RuSe₀.₀₅S₁.₉₅ has an ML-estimated band gap energy of 1.29 eV.
Ca₃PdO₈Al₂ has an ML-estimated refraction index of 1.98.
Y₅PrSe₄S₅ has an ML-estimated thermal conductivity of 1.73 W/(m K).
BaK₂GeS₄ has an ML-estimated band gap energy of 3.45 eV.